| Crystal | Space group | Functional | Formation energy from the elements [eV atom⁻¹] |
|---|---|---|---|
| Zr4Sc2AlGa5Co | P-31c, No. 163 | ML-DFT-r2SCAN | -0.6 |